MgGeSe3 (P21/c, monoclinic), Li substituting for Mg, growth conditions most conducive to defect formation by ML-r²SCAN+rVV10 with HSE06 band edges (remark: further charges may be stable) → defect formation energy E^f for a mid-gap Fermi level 0.26 eV
MnMo2O4 (P-1, triclinic) by ML-HSE → predicted bandgap 1.32 eV
Si–C glass (45 at.% Si and 55 at.% C, mass density 2.861 g cm⁻³) by ML-r²SCAN (remark: a learned potential made the glass) → εs 12.7
HgGa4Sb4Te (R3m), Fe on Ga's site, in the growth that favours it most by ML-r²SCAN+rVV10 with HSE06 band edges (remark: further charges may be stable) → defect formation energy E^f for a mid-gap Fermi level 1.20 eV